Calculated results with some random noise added

At the approximate HSE06 level, Cl incorporated on the O sublattice neighboring La incorporated on the Al sublattice in alpha-Al₂O₃ shows a binding energy (positive if they attract) (Cl_O(+1) + La_Al(0) → Cl_O–La_Al(+1)) of 0.42 eV.